README: all listed values are machine-learned estimates of what the stated method would give and should not be cited as calculations or measurements. Some random noise has been added.

For the pair binding energy (neutral charge states, negative if unbound) for the Bi-on-N substitution and a single Zr interstitial in adjacent positions in the β-Si3N4 lattice, the estimated HSE06 value is -0.5 eV.
The estimated HSE06 number for the interstitial-to-cluster binding energy of a single Ru interstitial bound to the vacancy-dopant cluster Si2V in Ge (Fd-3m) (remark: all defects neutral) is about 5.0 eV.
For reference, the estimated r2SCAN segregation energy (minimum dopant energy over interface sites minus its energy within the semiconductor) for the Mg_Si substitutional defect in the interfacial region of ZrPt3/SiGe(001) (remark: an idealized interface) is -1.13 eV.
The best-site segregation energy (interface minus semiconductor interior) for a substitutional Mg atom at the junction of amorphous Sc0.8Y0.2O1.5 and Si(001) (remark: an idealized interface; a learned potential made the glass), according to estimated r2SCAN, is -1.2 eV.
As for TiN(001) bonded to Zr-ended aluminium diboride-type ZrB2(0001) with 1.2e15 atoms/cm² of F in between (remark: not checked against measurements), the impurity-modified work of separation with estimated r2SCAN comes out at 0.3 J/m².
If you need the film-substrate work of separation (including relaxation, with the impurity remaining on the surface where it is more stable) for La(001) deposited over S impurities at 4.7e14 cm⁻² on Nb2C(01-11) (anti-CdI2 structure) (remark: not checked against measurements), estimated r2SCAN gives 1.73 J/m².
[estimated HSE06] The full dissociation energy (cost of separating the cluster into a vacancy and individual dopants, all neutral) for a complex of one vacancy and one Si and one C on adjoining lattice sites in germanium is 0.2 eV.
The estimated r2SCAN functional places the best-site segregation energy (interface minus semiconductor interior) for Bi substituting for Si at the interface of SiGe(110) with an overlayer of YGa6 (remark: an idealized interface) at about -0.8 eV.
In the case of a pair of adjacent defects in zinc-blende ZnTe comprising Ni at an interstitial site and an extra Ti atom between lattice sites, the pair binding energy (energy of the isolated neutral defects minus that of the neutral pair) from estimated HSE06 is 1.13 eV.
Estimated defect-pair binding energy (all species neutral, positive for attraction) for the Bi-on-Sc substitution paired with Ta substituting for Sc at nearest-neighbour distance in Sc2O3 (Ia-3) (estimated HSE06): 1.3 eV.
The estimated HSE06 neutral-pair binding energy (positive when the pair is more stable than its separate neutral parts) for the H_Si substitutional defect and substitutional Mg on the Si site in adjacent positions in the SiGe, ordered as zinc blende (the real alloy is random) lattice is 1.37 eV.
[estimated r2SCAN+rVV10] The relaxed work of separation (cost per unit area of detaching the film, with the impurity on the more favourable face) for an overlayer of Re(0001) on rock salt-type MgO(110) with C at a coverage of 2/3 ML at the buried interface (remark: this method failed a lab check: a work of adhesion's change between two substrates) is 2.31 J/m².
Next is a layer of Cd(0001) on a substrate of B-ended Ta2B(001) (CuAl2 structure) with an amount of O equivalent to 0.38 ML sandwiched between them (remark: not checked against measurements), where estimated r2SCAN puts the relaxed work of separation (cost per unit area of detaching the film, with the impurity on the more favourable face) at 0.9 J/m2.
[estimated r2SCAN] The work of separation (relaxed, with the impurity staying on whichever surface gives the lower energy) for TiN(001) deposited over B at 11.6 atoms per nm² on Ti-ended TiB2(0001) (aluminium diboride structure) (remark: not checked against measurements) is about 2.4 J/m².
In estimated HSE06, the incremental interstitial binding energy associated with a monovacancy with four B substituted in its first shell in silicon after capturing one Pt atom in an interstitial position (remark: all defects neutral) is about 3.78 eV.
For a defect pair in Ge with substitutional Si next to Hf at a site normally held by Ge, the binding energy (separated minus paired, all defects neutral) expected from estimated HSE06 is 0.13 eV.
For the C_i defect and a single Mn interstitial side by side in rock-salt MgO, the defect binding energy (pair and separate parts all uncharged, positive means bound) expected from estimated HSE06 is about 6.5 eV.
For the Cl interstitial at the Si(001) face beneath a layer of ScRh (relaxed from COD 2310892) (remark: an idealized interface), the best-site segregation energy at the estimated r2SCAN level of theory is about -2.3 eV.
